# Learned estimates of DFT results for real and hypothetical materials (not simulated directly)

Y<sub>3</sub>InS<sub>6</sub> [Cmc2<sub>1</sub>, no. 36]
functional: ML-r²SCAN+rVV10
remark: without LO-TO splitting
maximum zone-center phonon frequency (no LO-TO splitting): 366 cm⁻¹

Pt<sub>3</sub>Sn(111)–1L-phosphorene interface
functional: ML-r²SCAN+rVV10
work of adhesion W<sub>adh</sub> for rigid separation: 2.09 J/m^2

Zr<sub>5</sub>Sc<sub>6</sub>In<sub>3</sub>Sn<sub>2</sub>Pt<sub>6</sub> [I-4, no. 82]
functional: ML-r2SCAN
elastic shear modulus: 50 GPa

La<sub>3</sub>LiGa<sub>2</sub> [Pnma, no. 62]
functional: ML-r2SCAN
predicted band gap: 0.00 eV

La<sub>2</sub>CoRhN(110) [P4/mmm, no. 123]
functional: an ML model of the study of adsorption in HSE06 (starting from r²SCAN's structures)
DFT-HSE06 adsorption energy of atomic hydrogen: -0.84 eV

BaSb [Cmcm, no. 63]
functional: ML-r2SCAN
electron-phonon resistivity at 300 K: 78 μΩ-cm

KRbBa<sub>2</sub>Nd<sub>2</sub>Se<sub>6</sub> [P-1, no. 2]
functional: ML-r²SCAN+rVV10
m<sub>e</sub>*: 0.54 m₀

LaPd<sub>3</sub>O<sub>4</sub>(310) [Pm-3n, no. 223]
functional: ML-RPBE
RPBE E<sub>ad</sub>(CO): -1.40 eV

Y<sub>3</sub>Al<sub>2</sub>Ga<sub>4</sub>Ag<sub>6</sub>Pd<sub>24</sub>(100) [F222, no. 22]
functional: ML-PBEsol
electron work function: 4.51 eV

Y2HfN2 [Immm], (015) surface
functional: an ML model of the study of adsorption in HSE06+D4 (starting from r²SCAN's structures)
H adsorption energy (HSE06+D4): -1.14 eV

SrS(100)/NiB(010) interface
functional: ML-r²SCAN+rVV10
remark: this method failed a lab check
work of separation per unit area: 0.92 J/m^2

Na<sub>2</sub>Tb<sub>2</sub>Si<sub>2</sub>O<sub>9</sub> [Pbcn, no. 60]
functional: ML-r²SCAN+U
elastic shear modulus: 46.5 GPa

CaPdZnMg [F-43m]
functional: ML-r2SCAN
predicted band gap: 0.00 eV

Mo<sub>2</sub>N/AlSb(001) interface
functional: ML-r2SCAN
interfacial energy: 0.72 J/m^2

CuPd(110) on ThO2(111) (fluorite structure)
functional: ML-r²SCAN+rVV10
remark: this method failed a lab check
interface separation energy: 1.25 J/m^2

CuAuAl [Ama2, no. 40]
functional: ML-r2SCAN
bulk modulus: 144 GPa